Approximate values: calculated results with some random noise added.

Applied to GeS on InSe (remark: this method failed a lab check: barrier for holes), approximate r2SCAN+rVV10 with HSE06 band edges gives the valence band offset Ev(bottom layer) − Ev(top layer) as -1.5 eV.
Next is a Σ9(114) CSL boundary in W with N inserted interstitially at site 1, where approximate r2SCAN (Ansatz, relaxing) puts the energy of segregation per defect at -2.25 eV.
Here the E_seg at the most stable site for Ga in Au at 650 K is given by approximate DFT-r2SCAN as -0.21 eV.
[approximate HSE06 + spin-orbit coupling] The valence band offset Ev(first layer) − Ev(second layer) for an AlAs/InGaP (In fraction 0.5) heterostructure, (001) orientation, at the in-plane lattice constant of GaAs is about 0.0 eV.
The approximate DFT-HSE06 result for the pairing energy (neutral defects, energy released on pairing) of a barium atom occupying a hafnium lattice site adjacent to a nitrogen atom occupying an oxygen lattice site in monoclinic HfO₂ (P2₁/c) (remark: Ba_Hf–N_O(0) has rearranged away from the named sites; the host may rearrange around Ba_Hf–N_O(0); the host may rearrange around Ba_Hf(0)) is about 2.5 eV.
The band offset shift (In₀.₂₅Ga₀.₇₅As − GaAs) that approximate DFT-HSE06 assigns to P in place of As at the interface of In0.25Ga0.75As on GaAs(001) (1.56×10¹⁴ per cm²) is 0.0 eV.
As for the InSe/MoO₃ vdW heterojunction (remark: unreliable, as it has next to no gap; this method failed a lab check: barrier for holes), the valence band offset Ev(bottom layer) − Ev(top layer) with approximate r2SCAN+rVV10 with HSE06 band edges comes out at about -2.3 eV.
Next is a zirconium atom occupying a silicon lattice site adjacent to potassium in an interstitial position in α-quartz O₂Si (remark: the host may rearrange around Zr_Si–K_i(-1); Zr_Si–K_i(-1) may not be converged; the host may rearrange around K_i(-1)), where approximate DFT-r2SCAN puts the pairing energy (Zr_Si (q = 0) + Kᵢ (q = -1) → (Zr_Si-Kᵢ) (q = -1), energy released on pairing) at about 0.6 eV.
Entry for a-Al₂O₃ with a largely disordered AlPd metal gate, interfacial oxygen 7 nm⁻² (remark: a learned potential made the glass): approximate DFT-r2SCAN unrelaxed work of adhesion = about 3.61 J m⁻².
When tetragonal ZnGeAs₂ (110)/trigonal Se (101̄0) is treated with approximate r2SCAN+rVV10 with HSE06 band edges, the conduction band offset Ec(film) − Ec(substrate) is -0.3 eV.
The approximate DFT-r2SCAN data give the pairing energy (Ge_Ga (q = +1) + Vac_Ga (q = -2) → (Ge_Ga-Vac_Ga) (q = -1), energy released on pairing) for a germanium atom occupying a gallium lattice site adjacent to a gallium vacancy defect in GaN as about 1.2 eV.
For the Ru (112̄3) grain boundary (structure 2) with S at interstitial site 1, the energy of segregation per defect at the approximate DFT-r2SCAN level of theory is about -2.59 eV.
In the case of N on O's site next to a vacancy of La in rhombohedral LaAlO3 (R-3c) (remark: the host may rearrange around N_O–v_La(0)), the pairing energy (neutral defects, energy released on pairing) from approximate DFT-HSE06 is about 3.73 eV.
For a system consisting of a substitutional tellurium atom adjacent to a substitutional tellurium atom in Si, the approximate DFT-HSE06 pairing energy (neutral defects, energy released on pairing) is 1.03 eV.
For the vacancy formation energy (VFE) for Vac_Rh-mediated Mn_Rh diffusion in Rh, the approximate DFT-r2SCAN value is about 1.83 eV.
For reference, the approximate DFT-HSE06 pairing energy (neutral defects, energy released on pairing) for fluorine in an interstitial position adjacent to fluorine in an interstitial position in GaInO₄Zn (P2/m, ordered arrangement of the alloy atoms) (remark: F_i can rearrange into a lower defect) is 2.28 eV.
In the approximate DFT-r2SCAN description of Si in place of Al or Ga at the interface of Al0.25Ga0.75N on GaN(0001) (2.85×10¹⁴ per cm²), the segregation energy from bulk Al₀.₂₅Ga₀.₇₅N is about -0.10 eV.
The short answer is that the approximate DFT-HSE06 pairing energy (neutral defects, energy released on pairing) for a substitutional gallium atom adjacent to a substitutional sulfur atom in Si is about 2.17 eV.
